README: all listed values are machine-learned estimates of what the stated method would give and should not be cited as calculations or measurements. Some random noise has been added.

For a defect pair in bulk 2H-WSe2 with the Pd_W substitutional defect next to an extra Cu atom between lattice sites (remark: all defects neutral), the pairwise binding energy at the ML-HSE06 level of theory is 1.5 eV.
Note on a vacancy with two S and two Sb on neighbouring lattice sites in silicon (remark: all defects neutral): total binding energy with ML-HSE06 is 8.7 eV.
ML-HSE06 interstitial trapping energy (energy before capture minus energy after, neutral charge states throughout) for Si (Fd-3m) containing interstitial Co attached to the Sn2V complex: about 2.4 eV.
ML-HSE06 predicts the neutral binding energy (referenced to the two isolated neutral defects, positive if pairing is favoured) for substitutional F on the O site next to the Bi_O substitutional defect in orthorhombic Si2N2O to be 3.09 eV.
The cumulative binding energy that ML-HSE06 assigns to a dopant-vacancy complex of composition BeAlV in Si (Fd-3m) (remark: all defects neutral) is 3.1 eV.
The ML-HSE06 result for the neutral-state binding energy of the Cr-on-Ge substitution paired with Y occupying one Si site at nearest-neighbour distance in SiGe is 1.82 eV.
For the solute segregation energy (energy with the dopant at its preferred interface site less that with it in the semiconductor) for the Se-on-Si substitution sitting between the LaCu2 (relaxed from COD 1524225) film and the Si(001) surface (remark: an idealized interface), the ML-r2SCAN value is -2.91 eV.
ML-r2SCAN interface segregation energy (referenced to the dopant inside the semiconductor, negative if the best interface site attracts it) for the H_i defect at the interface that Si(110) forms with MoN (remark: an idealized interface): -1.8 eV.
Q: What is the ML-r2SCAN+rVV10 relaxed separation energy per unit area for Pt(001) in contact with RuO2(101) (rutile structure) across an interface containing N at 0.55 monolayer coverage (remark: this method has passed no lab check, and failed one on pairs that react)? A: 1.8 J/m2.
In the ML-r2SCAN description of Sn on the Si sublattice in the interfacial region of TiPt8 (relaxed from COD 1522696)/Si(110) (remark: an idealized interface), the best-site segregation energy (interface minus semiconductor interior) is -0.79 eV.
For the 1NN complex of the Mg-on-Ga substitution with the B-on-Ga substitution in zinc-blende GaSb, we find the ML-HSE06 defect binding energy (pair and separate parts all uncharged, positive means bound) to be about 1.0 eV.
For TiN(001) bonded to WC-ended W2C(110) (ζ-Fe2N structure) with H at an areal density of 11.3 nm^-2 in between (remark: not checked against measurements), the relaxed interfacial work of separation at the ML-r2SCAN level of theory is 1.04 J/m².
The ML-r2SCAN data give the relaxed work of separation (cost per unit area of detaching the film, with the impurity on the more favourable face) for TiAl(101) on Ti-ended Ti2SnC(0001) (211 MAX structure) with 1/3 ML of O between them (remark: not checked against measurements) as 2.8 J/m2.
The ML-r2SCAN prediction for the interfacial segregation energy (energy at the preferred interface site, taking the semiconductor interior as zero) of substitutional Se at the junction of Mo and SiGe(110) (remark: an idealized interface) is about -2.1 eV.
ML-HSE06 pair dissociation energy (energy needed to split the neutral pair into isolated neutral defects) for the nearest-neighbour pair of the Ag-on-Ge substitution and W substituting for Ge in SiGe, ordered as zinc blende (the real alloy is random): about 0.6 eV.
With the ML-HSE06 functional, the association energy (energy released on pairing, with all species neutral) for the nearest-neighbour configuration of the Ta_i defect and Br on the Se sublattice in zinc-blende ZnSe works out to about 0.29 eV.
Density functional theory with ML-r2SCAN puts the dopant segregation energy for Fe at an interstitial site where amorphous Ta0.9Nb0.1O2.5 meets Si(001) (remark: an idealized interface; a learned potential made the glass) at -0.3 eV.
ML-r2SCAN+rVV10 puts the interfacial work of separation (both surfaces relaxed, impurity retained by the one that binds it more strongly) for an overlayer of Sn(100) on rock salt-type HfC(001) with an amount of Cl equivalent to 0.58 ML at the buried interface (remark: this method has passed no lab check, and failed one on pairs that react) at about 0.9 J/m2.
